Neural-network predictions for possibly hypothetical materials (not simulated directly):

formula & symmetry & system & theory & remark & result \\
\hline
Cs9Fe2Sb3As8 & No. 58 & (100)-oriented surface, from the bulk band edges & ML-HSE & - & ionisation energy 2.8 eV \\
crystalline Ru3Rh gate on amorphous ZrO2, with 4.5 O/nm² at the interface & - & - & ML-r²SCAN & a learned potential made the glass; this method failed a lab check & EWF 5.1 eV \\
CoMoBiO6 & P42nm & - & ML-HSE & - & predicted E_gap 2.0 eV \\
CoY2 & P21/c & - & ML-r²SCAN & - & predicted E_gap 0.0 eV \\
RbHg2O2 & No. 86 & - & ML-r²SCAN & - & hole effective mass 2.3 mₑ \\
non-crystalline hafnium tantalum oxide (Ta/(Hf+Ta) = 0.04) & - & - & ML-r2SCAN+rVV10 & a learned potential made the glass & E_form -3.7 eV atom⁻¹ \\
ThFeCo4 & No. 65 & - & ML-r²SCAN & - & bulk modulus B0 147 GPa \\
FeNi5GeRh9 & No. 6 & - & ML-r²SCAN & - & plasma frequency 3.4 eV \\
Na5Sr4(AsO4)4F & No. 82 & - & ML-r2SCAN, quasi-harmonic to first order & - & αV/3 at 300 K (r2SCAN) 18 10⁻⁶/K \\
AgHg2AlTe4 & No. 121 & (001)-oriented surface, from the bulk band edges & ML-r2SCAN+rVV10 & - & ionisation energy 5.1 eV \\
CoSn3F3 & No. 221 & - & ML-r2SCAN+rVV10 & - & modulus of elasticity in shear 36 GPa \\
Ba2AuGaN & No. 11 & (10-1)-oriented surface & ML-r2SCAN+rVV10 & - & workfunction 2.4 eV \\
amorphous Ti40Te36Al24 oxide & - & - & ML-r2SCAN+rVV10 & a learned potential made the glass & density ρ 4.4 g cm⁻³ \\
Hf2V3Cr & R-3m & - & ML-r²SCAN & - & plasma frequency 3.0 eV \\
KAgUTe3 & No. 63 & T = 300 K & ML-r2SCAN+rVV10 & - & isotopically pure lattice thermal conductivity 1.1 W m⁻¹ K⁻¹ \\
Zn2CdGe3N4O2 & P-1 & - & ML-DD-RSH-CAM with spin-orbit coupling & - & predicted E_gap 2.7 eV \\